Formula & Symmetry & Method & Remark & Predicted energy gap [eV] \\
\hline
CaThAlRu$_{2}$ & P4/nmm & ML-r²SCAN & - & 0.00 \\
Ni$_{2}$MgPt$_{8}$ & Pmn2$_{1}$ & ML-r²SCAN & - & 0.00 \\
TiCoNiGa & F$\bar{4}$3m & ML-r²SCAN & - & 0.00 \\
CaZr$_{3}$ & Cmcm & ML-r²SCAN & - & 0.00 \\
Pu$_{4}$MnSe$_{2}$ & P4/mmm & ML-r²SCAN+rVV10 & - & 0.00 \\
Mg$_{2}$ScGa$_{4}$S$_{10}$ & P$\bar{1}$ & ML-r²SCAN & - & 0.35 \\
K2NbF6 & P42/mnm & ML-r²SCAN & - & 0.86 \\
RbSc$_{3}$Ta$_{2}$W$_{2}$S$_{16}$ & P2/c & ML-r²SCAN & - & 1.24 \\
RbTaTeO6 & P1 & ML-r²SCAN & - & 2.99 \\
Cs$_{10}$Ag$_{6}$TePt$_{3}$F$_{33}$ & P1 & ML-r²SCAN & - & 0.08 \\
CsMoPt2O6 & P63/mcm & ML-r²SCAN & - & 0.58 \\
Mg8Co16Si7B & Fm-3m & ML-r²SCAN & - & 0.00 \\
HfTi$_{2}$NbSi$_{2}$ & Ima2 & ML-r²SCAN & - & 0.00 \\
Ga$_{3}$Co$_{3}$NiAsRh$_{7}$ & Fm$\bar{3}$m & ML-OFR2 & - & 0.00 \\
Si$_{2}$Ta$_{2}$O$_{8}$(SeO$_{4}$) & Cc & ML-r²SCAN & - & 4.09 \\
NdRhIn & P$\bar{6}$2m & ML-r²SCAN & 4f levels left out & 0.00 \\